A fitted model's guesses for possibly hypothetical materials (not calculations).

According to ML-r2SCAN+rVV10, Fm3̄m Ac(111) grown on F4̄3m ScPtSb(110) (remark: this method failed a lab check) has a work of separation per unit area of 2.00 J m⁻².
At the ML-r2SCAN+rVV10 level, P212121 As2O5(100) on Fm-3m NaCl(100) (remark: this method failed a lab check) shows a work of separation per unit area of 0.40 J m⁻².
According to ML-r2SCAN+rVV10, Fm3̄m Pt(111) grown on Fm3̄m MgO(100) (remark: this method failed a lab check) has a work of separation per unit area of 1.01 J m⁻².
According to ML-r2SCAN+rVV10, Fm3̄m ZrC(100) grown on Fm3̄m Al(100) (remark: this method failed a lab check) has a work of separation per unit area of 2.08 J m⁻².
At the ML-r2SCAN+rVV10 level, Pm3̄m ScAl₃(110) grown on Fm3̄m BaO(100), fit 2 (remark: this method failed a lab check) shows a work of separation per unit area of 1.31 J m⁻².
According to ML-r2SCAN+rVV10, P2₁/c Sr₂B₂O₅(001) grown on P3₂21 SiO₂(011̄1) (remark: this method failed a lab check) has a work of separation per unit area of 1.81 J m⁻².
At the ML-r2SCAN+rVV10 level, C2/m CuAl(001) on Fm-3m BaSe(100), fit 2 (remark: this method failed a lab check) shows a work of separation per unit area of 0.95 J m⁻².
At the ML-r2SCAN+rVV10 level, Pbcn Mo₂C(101) grown on Fm3̄m HfO₂(110) (remark: this method failed a lab check) shows a work of separation per unit area of 2.40 J m⁻².
At the ML-r2SCAN+rVV10 level, P6₃/mmc MoS₂(0001) grown on Pnma PdSi(011) (remark: this method failed a lab check) shows a work of separation per unit area of 0.60 J m⁻².
At the ML-r2SCAN+rVV10 level, I4₁/amd Sn(110) grown on Pm3̄m MgAg(110) (remark: this method failed a lab check) shows a work of separation per unit area of 1.50 J m⁻².
According to ML-r2SCAN+rVV10, Pm3̄m TaIr₃(100) grown on Ia3̄d Y₃Al₅O₁₂(100) (remark: this method failed a lab check) has a work of separation per unit area of 1.98 J m⁻².
At the ML-r2SCAN+rVV10 level, Fm3̄m NaI(100) grown on Pna2₁ MgGeN₂(010) (remark: this method failed a lab check) shows a work of separation per unit area of 0.52 J m⁻².